Estimates for ideal, clean interfaces

P6/mmm ScB2(0001) on Pnma Ru2Si(100) by ML-predicted r²SCAN+rVV10 -> work of separation (WoS) 5.8 J m-2